formula	method	remark	E [GPa]
amorphous Ta64H36 at 1.716 g/cm³	ML-r2SCAN+rVV10	a learned potential made the glass	141
non-crystalline Si0.66B0.34O1.156N0.449	ML-r2SCAN+rVV10	a learned potential made the glass	84
amorphous Ti50Al20Ge20Sb10 oxide	ML-r2SCAN+rVV10	a learned potential made the glass	107
amorphous 77.5SiO₂-17.8SrO-4.7Y₂O₃ (mol%)	ML-r2SCAN+rVV10	a learned potential made the glass	66
non-crystalline (La2O3)0.299(TiO2)0.442(HfO2)0.26	ML-r2SCAN+rVV10	a learned potential made the glass	100
non-crystalline Ge41Sb27Te17Se15 (at.%)	ML-r2SCAN+rVV10	a learned potential made the glass	35
non-crystalline (Ta2O5)0.6(Bi2O3)0.4	ML-r2SCAN+rVV10	a learned potential made the glass	71
amorphous La48Zr42Hf10 oxide	ML-r2SCAN+rVV10	a learned potential made the glass	105
amorphous Ge25Sn7Se68	ML-r2SCAN+rVV10	a learned potential made the glass	16
non-crystalline (TiO2)0.84(SiO2)0.16	ML-r2SCAN+rVV10	a learned potential made the glass	108
amorphous W58As29Al7Zn6 oxide	ML-r2SCAN+rVV10	a learned potential made the glass	38
a-Co86Zr6Si8 (at.%)	ML-DFT-r2SCAN	a learned potential made the glass; the modulus is about 15% above a fully relaxed glass's	156
non-crystalline Ca69Si10Se21 (at.%)	ML-r2SCAN+rVV10	a learned potential made the glass	29
non-crystalline Fe29B30P41 (at.%)	ML-DFT-r2SCAN	a learned potential made the glass; the modulus is about 15% above a fully relaxed glass's	154
amorphous Si74N26 at 2.833 g/cm³	ML-r2SCAN+rVV10	a learned potential made the glass	173
non-crystalline (K2O)0.342(SiO2)0.658	ML-r2SCAN+rVV10	a learned potential made the glass	34
amorphous C90La10 oxide	ML-r2SCAN+rVV10	a learned potential made the glass	43
non-crystalline Sn23Te77 (at.%)	ML-r2SCAN+rVV10	a learned potential made the glass	22
non-crystalline (ZrO2)0.64(TiO2)0.36	ML-r2SCAN+rVV10	a learned potential made the glass	135
a-Ta47Ni35B18 (at.%)	ML-DFT-r2SCAN	a learned potential made the glass; the modulus is about 15% above a fully relaxed glass's	178
non-crystalline Ga15Se85 (at.%)	ML-r2SCAN+rVV10	a learned potential made the glass	16
non-crystalline Si49C24H22N5 (2.464 g/cm3)	ML-r2SCAN+rVV10	a learned potential made the glass	161
non-crystalline Si0.78Sr0.22O1.55N0.153	ML-r2SCAN+rVV10	a learned potential made the glass	72
non-crystalline Si0.72Zr0.17Al0.11O0.598N0.898	ML-r2SCAN+rVV10	a learned potential made the glass	170